Estimated by a model fitted to DFT

aluminium nitride, complex formed by a B dopant on an Al site and a Cl interstitial (B_{Al}–Cl_{i}) | ML-predicted HSE06 | E_bind (positive means attraction) for B_{Al} (q = 0) + Cl_{i} (q = -1) → (B_{Al}-Cl_{i}) (q = -1) 1.1 eV